However they are worded, all statements below give machine-learned estimates of the named method's results, not calculations or measurements. Some random noise has been added.

ML-predicted DFT (r2SCAN) predicts the interface segregation energy (lowest-energy interface site minus semiconductor bulk site) for an extra Zr atom between lattice sites in the interfacial region of a-Ga2O3/Si(001) (remark: an idealized interface; a learned potential made the glass) to be about -1.25 eV.
With the ML-predicted DFT (r2SCAN) functional, the segregation energy per dopant atom for a single vanadium interstitial at the interface of Ba on Si(001) (remark: an idealized interface) works out to about -1.47 eV.
With ML-predicted hybrid DFT (HSE06), the binding energy (positive if they attract) (between neutral defects) for the Se(Si)–Al(Ge) center in zinc-blende SiGe (alloy in an ordered configuration) is 1.9 eV.
Going by ML-predicted DFT (r2SCAN), the work of separation (relaxed, with the impurity staying on whichever surface gives the lower energy) for Re-terminated ReB2(0001) coated with Sb(0001), with F impurities at 6.9e14 cm⁻² at the boundary (remark: not checked against measurements) should be 0.82 J m-2.
[ML-predicted hybrid DFT (HSE06)] The binding energy (positive if they attract) (between neutral defects) for Ag on Si's site next to Sr on Ge's site in zinc-blende SiGe (F-43m, an ordered alloy) is 1.8 eV.
At the ML-predicted DFT (r2SCAN) level, the work of adhesion (energy per area to part the interface into relaxed surfaces, leaving the impurity where the energy is lower) for Au(111)/TiN(110) with a sheet density of 1.1e15 B atoms per cm² between film and substrate (remark: not checked against measurements) is 1.85 J m-2.
As for an interface between Al and Ge(111) containing an interstitial Co atom (remark: an idealized interface), the best-site segregation energy (interface minus semiconductor interior) with ML-predicted DFT (r2SCAN) comes out at about -2.9 eV.
Property: E_bind (neutral defects, energy released on pairing); system: vanadium on the Ge site neighboring Mn on the Ge site in zincblende SiGe (an ordered alloy); ML-predicted hybrid DFT (HSE06) value: about 1.5 eV.
As for Nb at an interstitial site next to Fe at an interstitial site in germanium (Ge), the E_bind (neutral pair from neutral constituents, isolated defects minus complex) with ML-predicted hybrid DFT (HSE06) comes out at 2.05 eV.
Checked the ML-predicted DFT (r2SCAN) dopant segregation energy (positive if the dopant prefers the semiconductor interior to every interface site) for a single In atom replacing Si at the boundary between Si(110) and a film of TaV2 (remark: an idealized interface) and got -1.5 eV.
Note on an interstitial Pt atom at the alpha-FeSi2 (tetragonal)/SiGe(001) interface (remark: an idealized interface): energy of segregation (dopant at the optimal interface site minus dopant in the semiconductor) with ML-predicted DFT (r2SCAN) is -2.1 eV.
Next is Li on In's site next to interstitial S in zinc-blende InP (F-43m), where ML-predicted hybrid DFT (HSE06) puts the binding energy (positive = bound) for neutral defects at 1.2 eV.
According to ML-predicted hybrid DFT (HSE06), the total cluster binding energy for the vacancy-dopant cluster Sn2As2V in diamond cubic elemental silicon (Fd-3m, #227) (remark: all defects neutral) equals about 5.1 eV.
As for a film of AgMg(110) on TiSi-terminated Ti5Si3(10-11) with an amount of F equivalent to 1 ML at the interface (remark: this method has passed no lab check, and failed one on pairs that react), the separation energy per unit area (after relaxation, impurity kept on the side that minimizes the energy) with ML-predicted r²SCAN+rVV10 comes out at 1.3 J m-2.
System: a pair made of an interstitial carbon atom and an interstitial lithium atom in zinc-blende SiGe (F-43m, ordered alloy); functional: ML-predicted hybrid DFT (HSE06); binding energy E<sub>b</sub> for neutral pair from neutral constituents (energy released on pairing): about 1.0 eV.
We consider Sr-site Sb adjacent to a Ti vacancy (SbSr–VTi) in tetragonal TiSrO₃ (I4/mcm, #140), for which the ML-predicted hybrid DFT (HSE06) complex binding energy (neutral pair from neutral constituents, positive = bound) is about 4.6 eV.
